Neural-network predictions (not simulated directly)

We ran ML-r2SCAN+rVV10 with HSE06 band edges on R-3m KLaTe2(10-14) on Im-3 CoSb3(110) and found that its ΔEv (KLaTe2 relative to CoSb3) is -1.0 eV.

We ran ML-r2SCAN+rVV10 with HSE06 band edges on Bi2GeTe4(0001) with an Er2O2Se(0001) overlayer (remark: 4f levels left out) and found that its ΔEv (Er2O2Se relative to Bi2GeTe4) is 0.3 eV.

We ran ML-r2SCAN+rVV10 with HSE06 band edges on F-43m SiGe(110) on Fm-3m Li2O(111) and found that its ΔEv (SiGe relative to Li2O) is 1.0 eV.

We ran ML-r2SCAN+rVV10 with HSE06 band edges on P-4m2 InGaP2(100) [zincblende (110)] on Fm-3m SrF2(110) and found that its ΔEv (InGaP2 relative to SrF2) is 5.6 eV.

When GeAsSe(001) with an InAs(110) overlayer is calculated with ML-r2SCAN+rVV10 with HSE06 band edges, the ΔEv (InAs relative to GeAsSe) is 1.0 eV.

We ran ML-r2SCAN+rVV10 with HSE06 band edges on AlSb(100) with a CdZnTe2(001) [zincblende (100)] overlayer and found that its ΔEv (CdZnTe2 relative to AlSb) is -0.4 eV.

We ran ML-r2SCAN+rVV10 with HSE06 band edges on SnO(001) with a SrAl4O7(110) overlayer and found that its ΔEv (SrAl4O7 relative to SnO) is -3.1 eV.

When Y2O3(110) with a NaCl(110) overlayer is calculated with ML-r2SCAN+rVV10 with HSE06 band edges, the ΔEv (NaCl relative to Y2O3) is -0.9 eV.

We ran ML-r2SCAN+rVV10 with HSE06 band edges on MgH2(100) with a cubic ZrO2(111) overlayer and found that its ΔEv (ZrO2 relative to MgH2) is -0.8 eV.

We ran ML-r2SCAN+rVV10 with HSE06 band edges on R-3c LaAlO3(10-14) on Cmce BaSiN2(010) and found that its ΔEv (LaAlO3 relative to BaSiN2) is -4.2 eV.

We ran ML-r2SCAN+rVV10 with HSE06 band edges on PrOBr(001) with a NdOBr(001) overlayer (remark: 4f levels left out) and found that its ΔEv (NdOBr relative to PrOBr) is -0.1 eV.

When HgCdTe2(100) [zincblende (110)] with a Gd2O3(110) overlayer is calculated with ML-r2SCAN+rVV10 with HSE06 band edges (remark: 4f levels left out), the ΔEv (Gd2O3 relative to HgCdTe2) is -1.8 eV.

When P4/mmm K2PdCl4(111) on I-42m Ag2BaGeS4(001) is calculated with ML-r2SCAN+rVV10 with HSE06 band edges, the ΔEv (K2PdCl4 relative to Ag2BaGeS4) is -2.1 eV.

We ran ML-r2SCAN+rVV10 with HSE06 band edges on ZnCN2(110) with a TmOI(001) overlayer (remark: 4f levels left out) and found that its ΔEv (TmOI relative to ZnCN2) is 0.6 eV.

We ran ML-r2SCAN+rVV10 with HSE06 band edges on CuInS2(110) with a trigonal La2O3(0001) overlayer and found that its ΔEv (La2O3 relative to CuInS2) is -1.8 eV.

When RuAs2(010) with an InSe(0001) [P6_3/mmc] overlayer is calculated with ML-r2SCAN+rVV10 with HSE06 band edges, the ΔEv (InSe relative to RuAs2) is 0.0 eV.

We ran ML-r2SCAN+rVV10 with HSE06 band edges on Si3Ge(210) [diamond structure (310)] with a LiBr(100) overlayer and found that its ΔEv (LiBr relative to Si3Ge) is -2.8 eV.

We ran ML-r2SCAN+rVV10 with HSE06 band edges on SiC(100) [F-43m] with a KCl(100) overlayer and found that its ΔEv (KCl relative to SiC) is -3.4 eV.

We ran ML-r2SCAN+rVV10 with HSE06 band edges on KLuS2(0001) with a ZrSiO4(100) overlayer and found that its ΔEv (ZrSiO4 relative to KLuS2) is -5.6 eV.

When Fm-3m PbTe(110) on Fd-3m Ag2MoO4(111), fit 2 is calculated with ML-r2SCAN+rVV10 with HSE06 band edges, the ΔEv (PbTe relative to Ag2MoO4) is 1.2 eV.

When BaSiN2(010) with a CdSnAs2(110) overlayer is calculated with ML-r2SCAN+rVV10 with HSE06 band edges, the ΔEv (CdSnAs2 relative to BaSiN2) is -0.1 eV.

We ran ML-r2SCAN+rVV10 with HSE06 band edges on Si(100) with a Cu2CdGeSe4(001) overlayer and found that its ΔEv (Cu2CdGeSe4 relative to Si) is 0.0 eV.

When F-43m BN(110) on Cmcm Sr3Sn2O7(100) is calculated with ML-r2SCAN+rVV10 with HSE06 band edges, the ΔEv (BN relative to Sr3Sn2O7) is 0.7 eV.

We ran ML-r2SCAN+rVV10 with HSE06 band edges on BaS(100) with a tetragonal HfO2(001) overlayer and found that its ΔEv (HfO2 relative to BaS) is -2.6 eV.